These calculated values have been blurred a little, so none is exact.

With the approximate r2SCAN+rVV10 with HSE06 band edges functional, the electron barrier from the lower sheet into the upper for a vertical BiTeBr/BiI3 heterostructure of monolayers works out to about -1.24 eV.
When the (V(Si) + H(i)) complex in zircon-type HfSiO4 is treated with approximate DFT-HSE06, the metastable transition level below conduction band (-1/-2) is 4.49 eV.
[approximate DFT-HSE06] The binding energy (positive if they attract) (Fermi level at the conduction band's bottom) for Al on Zr's site next to C on O's site in monoclinic ZrO2 (P21/c) is 0.05 eV.
For a system consisting of Te (10-10) (P3_121) covered by Ba2PCl (10-14) (R-3m), the approximate r2SCAN+rVV10 with HSE06 band edges conduction offset (film less substrate) is about 1.11 eV.
Based on approximate DFT-HSE06, the energy relative to the main interface site (in place of As, in the interior of In0.25Ga0.75As) for Bi in place of As at the interface of In0.25Ga0.75As on GaAs(001) (1.56×10¹⁴ per cm²) is estimated at about 0.0 eV.
At the approximate DFT-r2SCAN level, the transition level above valence band (+1/0) for Mo on W's site next to interstitial H in 2H-WSe2 (P63/mmc) is about 0.9 eV.
Question: For migration of the argon interstitial in garnet Y3Al5O12 (neutral charge state) (remark: In r2SCAN a form with the displaced host atom further from the guest, or the host further rearranged, lies up to 0.5 eV below the lowest compact form), what is the migration barrier (in all three dimensions) in approximate DFT-HSE06? Answer: 0.10 eV.
Question: For Sr on La's site next to Sr on La's site in rhombohedral LaAlO3 (R-3c), what is the binding energy (positive if they attract) (between neutral defects) in approximate DFT-HSE06? Answer: about 0.30 eV.
With approximate DFT-r2SCAN, the unrelaxed work of separation for crystalline Nb3Ru on amorphous HfO2 with 4.5 O/nm² between them (remark: a learned potential made the glass) is about 2.89 J/m².
According to approximate r2SCAN+rVV10 with HSE06 band edges, the valence offset (film less substrate) for I4/mcm Ba3SiO5(112) on P21/m PbTi3O7(100) equals about 0.56 eV.
For a system consisting of the (Sc(Zr) + V(O)) complex in m-ZrO2, the approximate PBE0 transition level above valence band (+2/+1) is about 0.5 eV.
Within the approximate DFT-HSE06 approximation, the binding energy (positive if they attract) (between neutral defects) for the (C(O) + Ti(In)) complex in c-In2O3 takes the value 0.95 eV.
System: a vertical WS2/SnSe2 heterostructure of monolayers; functional: approximate r2SCAN+rVV10 with HSE06 band edges; electron barrier from the lower sheet into the upper: 1.20 eV.
For reference, the approximate r2SCAN (VASP, cutoff ev: 450, mesh ang: 32) segregation energy per defect for the Co Σ3(111) GB with C substituting for Co at the tight site in a 4× supercell is 1.09 eV.
Within the approximate DFT-r2SCAN approximation, the transition level above valence band (0/-2) for C on O's site next to Mg on Hf's site in monoclinic HfO2 (P21/c) takes the value about 3.01 eV.
The approximate DFT-r2SCAN functional places the migration barrier (along [1 0 0]) for Ta migration by the vacancy mechanism in TiO2 (I41/amd, anatase, on Ti's site, paired with a vacancy of Ti, charge -3) (remark: The r2SCAN search in 96 sites also met a path whose top is at only about 2.3 eV) at about 3.0 eV.
